{"formula": "amorphous Si60Ga19Al11La10 oxide", "xc": "ML-r2SCAN with HSE06's shift", "remark": "a learned potential made the glass; this method failed a lab check", "estimated Tauc bandgap E_g [eV]": 6.18}
{"formula": "a-MgGeS (atomic ratio Mg:Ge:S = 37:30:33)", "xc": "ML-r2SCAN with HSE06's shift", "remark": "a learned potential made the glass; this method failed a lab check", "estimated Tauc bandgap E_g [eV]": 1.69}
{"formula": "a-Ti–Bi–O–N (23.5 at.% Ti, 12.6 at.% Bi, 60.1 at.% O and 3.8 at.% N)", "xc": "ML-r2SCAN with HSE06's shift", "remark": "a learned potential made the glass; this method failed a lab check", "estimated Tauc bandgap E_g [eV]": 3.44}
{"formula": "a-SnGeAsSe (atomic ratio Sn:Ge:As:Se = 23:34:33:10)", "xc": "ML-r2SCAN with HSE06's shift", "remark": "a learned potential made the glass; this method failed a lab check", "estimated Tauc bandgap E_g [eV]": 0.27}
{"formula": "a-Zr–Al–O–N (23.1 at.% Zr, 13 at.% Al, 60 at.% O and 3.8 at.% N)", "xc": "ML-r2SCAN with HSE06's shift", "remark": "a learned potential made the glass; this method failed a lab check", "estimated Tauc bandgap E_g [eV]": 4.48}
{"formula": "amorphous Si53Hf27Al20 oxide", "xc": "ML-r2SCAN with HSE06's shift", "remark": "a learned potential made the glass; this method failed a lab check", "estimated Tauc bandgap E_g [eV]": 6.17}
{"formula": "amorphous Bi26Se74", "xc": "ML-r2SCAN with HSE06's shift", "remark": "a learned potential made the glass; this method failed a lab check", "estimated Tauc bandgap E_g [eV]": 1.31}
{"formula": "a-W–Al–O (19.5 at.% W, 8.8 at.% Al and 71.7 at.% O)", "xc": "ML-r2SCAN with HSE06's shift", "remark": "a learned potential made the glass; this method failed a lab check", "estimated Tauc bandgap E_g [eV]": 4.23}
{"formula": "a-SnSeS (atomic ratio Sn:Se:S = 31:48:21)", "xc": "ML-r2SCAN with HSE06's shift", "remark": "a learned potential made the glass; this method failed a lab check", "estimated Tauc bandgap E_g [eV]": 1.14}
{"formula": "amorphous Si53Y21La18Zr8 oxide", "xc": "ML-r2SCAN with HSE06's shift", "remark": "a learned potential made the glass; this method failed a lab check", "estimated Tauc bandgap E_g [eV]": 6.05}
{"formula": "amorphous In31Hf28Zn22Sn19 oxide", "xc": "ML-r2SCAN with HSE06's shift", "remark": "a learned potential made the glass; this method failed a lab check", "estimated Tauc bandgap E_g [eV]": 3.02}
{"formula": "a-GeSeS (atomic ratio Ge:Se:S = 5:57:38)", "xc": "ML-r2SCAN with HSE06's shift", "remark": "a learned potential made the glass; this method failed a lab check", "estimated Tauc bandgap E_g [eV]": 1.78}
{"formula": "a-Ti21.7Si11.7O66.7", "xc": "ML-r2SCAN with HSE06's shift", "remark": "a learned potential made the glass; this method failed a lab check", "estimated Tauc bandgap E_g [eV]": 4.31}
{"formula": "a-Si–Y–Al–O–N (21.4 at.% Si, 9.9 at.% Y, 8.3 at.% Al, 41.1 at.% O and 19.3 at.% N)", "xc": "ML-r2SCAN with HSE06's shift", "remark": "a learned potential made the glass; this method failed a lab check", "estimated Tauc bandgap E_g [eV]": 4.93}
{"formula": "a-Ge22Zr7Hf4.3O66.7", "xc": "ML-r2SCAN with HSE06's shift", "remark": "a learned potential made the glass; this method failed a lab check", "estimated Tauc bandgap E_g [eV]": 5.04}
{"formula": "a-GeTeS (atomic ratio Ge:Te:S = 9:79:12)", "xc": "ML-r2SCAN with HSE06's shift", "remark": "a learned potential made the glass; this method failed a lab check", "estimated Tauc bandgap E_g [eV]": 0.59}
{"formula": "a-Ga28.8Y11.2O60", "xc": "ML-r2SCAN with HSE06's shift", "remark": "a learned potential made the glass; this method failed a lab check", "estimated Tauc bandgap E_g [eV]": 3.96}
{"formula": "amorphous Hf39Ta39Al22 oxide", "xc": "ML-r2SCAN with HSE06's shift", "remark": "a learned potential made the glass; this method failed a lab check", "estimated Tauc bandgap E_g [eV]": 4.92}
{"formula": "amorphous Hf61Mg21Sn13Zr5 oxide", "xc": "ML-r2SCAN with HSE06's shift", "remark": "a learned potential made the glass; this method failed a lab check", "estimated Tauc bandgap E_g [eV]": 4.86}
{"formula": "amorphous Nb60Si19N16Sn5 oxide", "xc": "ML-r2SCAN with HSE06's shift", "remark": "a learned potential made the glass; this method failed a lab check", "estimated Tauc bandgap E_g [eV]": 4.12}
{"formula": "a-Al–Bi–Hf–O (22.7 at.% Al, 8.5 at.% Bi, 7.3 at.% Hf and 61.5 at.% O)", "xc": "ML-r2SCAN with HSE06's shift", "remark": "a learned potential made the glass; this method failed a lab check", "estimated Tauc bandgap E_g [eV]": 4.20}
{"formula": "a-GeTeS (atomic ratio Ge:Te:S = 12:36:52)", "xc": "ML-r2SCAN with HSE06's shift", "remark": "a learned potential made the glass; this method failed a lab check", "estimated Tauc bandgap E_g [eV]": 1.00}
{"formula": "a-Ca–Nb–O (28 at.% Ca, 12.6 at.% Nb and 59.4 at.% O)", "xc": "ML-r2SCAN with HSE06's shift", "remark": "a learned potential made the glass; this method failed a lab check", "estimated Tauc bandgap E_g [eV]": 4.75}
{"formula": "amorphous Ba66Zn34 oxide", "xc": "ML-r2SCAN with HSE06's shift", "remark": "a learned potential made the glass; this method failed a lab check", "estimated Tauc bandgap E_g [eV]": 3.40}
{"formula": "a-Ge–B–Ta–La–O (17.2 at.% Ge, 10.9 at.% B, 3.9 at.% Ta, 3.2 at.% La and 65 at.% O)", "xc": "ML-r2SCAN with HSE06's shift", "remark": "a learned potential made the glass; this method failed a lab check", "estimated Tauc bandgap E_g [eV]": 5.30}
{"formula": "amorphous Si67B27P6 oxide", "xc": "ML-r2SCAN with HSE06's shift", "remark": "a learned potential made the glass; this method failed a lab check", "estimated Tauc bandgap E_g [eV]": 8.16}
{"formula": "a-Hf–Al–O (32.2 at.% Hf, 1.3 at.% Al and 66.4 at.% O)", "xc": "ML-r2SCAN with HSE06's shift", "remark": "a learned potential made the glass; this method failed a lab check", "estimated Tauc bandgap E_g [eV]": 5.48}
{"formula": "amorphous Ca73Ga27 oxide", "xc": "ML-r2SCAN with HSE06's shift", "remark": "a learned potential made the glass; this method failed a lab check", "estimated Tauc bandgap E_g [eV]": 4.19}
{"formula": "a-GeSbTe (atomic ratio Ge:Sb:Te = 33:17:50)", "xc": "ML-r2SCAN with HSE06's shift", "remark": "a learned potential made the glass; this method failed a lab check", "estimated Tauc bandgap E_g [eV]": 0.43}
{"formula": "amorphous Ta58In23Hf19 oxide", "xc": "ML-r2SCAN with HSE06's shift", "remark": "a learned potential made the glass; this method failed a lab check", "estimated Tauc bandgap E_g [eV]": 4.63}
{"formula": "a-Zr–Lu–Al–O (21.7 at.% Zr, 11.1 at.% Lu, 2.9 at.% Al and 64.3 at.% O)", "xc": "ML-r2SCAN with HSE06's shift", "remark": "a learned potential made the glass; this method failed a lab check", "estimated Tauc bandgap E_g [eV]": 5.22}
{"formula": "a-Ti–Al–Hf–O (13.8 at.% Ti, 11.6 at.% Al, 9.9 at.% Hf and 64.7 at.% O)", "xc": "ML-r2SCAN with HSE06's shift", "remark": "a learned potential made the glass; this method failed a lab check", "estimated Tauc bandgap E_g [eV]": 4.26}